Estimates, from a fitted model

compound | ML-estimated bulk modulus K [GPa]
Al4 Cr1 Ho1 is 100
Er2 S5 is 69
Eu4 Ir1 Mg1 is 30.3
Ni3.04Al0.748Ga0.132Ta0.08 is 184
Ca1 Ce1 N2 is 119
Ca2 Cu2 Ni1 O2 Se2 is 69
Cr2 Pd1 Se4 is 64
TiTaBiO6 is 127